Machine-learning estimates for possibly hypothetical materials (not first-principles results):

formula, method, remark, energy of formation [eV atom⁻¹]
amorphous Si54Ta27Ti19 oxide, ML-r2SCAN, a learned potential made the glass, -2.93